ML estimates for possibly hypothetical materials (not calculations).

[ML-DFT-HSE06] SrSm2Se4 [I-42d, #122], (101) surface, from the bulk band edges (remark: 4f levels left out): electron affinity (EA) = 2.81 eV
[ML-DFT-HSE06] Ca2SiTe2S2 [P21/m, #11], (10-1) surface, from the bulk band edges: electron affinity (EA) = 3.14 eV